Surrogate-model predictions

{"compound": "Pm-3n W(100) grown on R-3m AgScO2(01-12)", "method": "ML-r²SCAN+rVV10", "remark": "this method failed a lab check: work of separation", "interfacial work of separation [J/m²]": 2.53}
{"compound": "AgMg(110)–Ta3N5(011) interface", "method": "ML-r²SCAN+rVV10", "remark": "this method failed its lab check", "interfacial work of separation [J/m²]": 1.13}